At the ML-r2SCAN level, Zr3V5Pd5Pt4 (R-3) shows a percentage of solar radiation absorbed by an opaque slab of 40.6 %.
At the ML-r2SCAN level, Y2Rh4GaGe3 (P-4m2) shows a percentage of solar radiation absorbed by an opaque slab of 40.7 %.
At the ML-r2SCAN level, WCrAl6 (P4/mmm) shows a percentage of solar radiation absorbed by an opaque slab of 49.0 %.
According to ML-r2SCAN, As3CaZn3 (P6_3mc, hexagonal) has a percentage of solar radiation absorbed by an opaque slab of 65.6 %.
At the ML-r2SCAN level, HfTaZn2 (P4/mmm, tetragonal) shows a percentage of solar radiation absorbed by an opaque slab of 43.2 %.
According to ML-r2SCAN, AlNiAu (I4mm) has a percentage of solar radiation absorbed by an opaque slab of 37.0 %.
At the ML-r2SCAN level, CoSrZn (P2_13, cubic) shows a percentage of solar radiation absorbed by an opaque slab of 44.3 %.
According to ML-r2SCAN+rVV10, SeZr (P4/nmm, tetragonal) has a percentage of solar radiation absorbed by an opaque slab of 48.0 %.
At the ML-r2SCAN level, Nb3Y (Pm-3n, cubic) shows a percentage of solar radiation absorbed by an opaque slab of 34.1 %.
At the ML-r2SCAN level, CaScZrPt2 (I-4m2) shows a percentage of solar radiation absorbed by an opaque slab of 50.8 %.
At the ML-r2SCAN level, SrAuZn2Ga (Imm2) shows a percentage of solar radiation absorbed by an opaque slab of 29.8 %.
According to ML-r2SCAN, Sr2RhGe5 (I4mm) has a percentage of solar radiation absorbed by an opaque slab of 38.2 %.
According to ML-r2SCAN+rVV10, Ag2AlMgS4 (I-4, tetragonal) has a percentage of solar radiation absorbed by an opaque slab of 79.8 %.
According to ML-r2SCAN+rVV10, LaO3Y2 (Immm, orthorhombic) has a percentage of solar radiation absorbed by an opaque slab of 34.0 %.
According to ML-r2SCAN, CoGe2NiY (I-4m2, tetragonal) has a percentage of solar radiation absorbed by an opaque slab of 47.9 %.
At the ML-r2SCAN level, Ba2Ga7Pd (P-4m2, tetragonal) shows a percentage of solar radiation absorbed by an opaque slab of 38.2 %.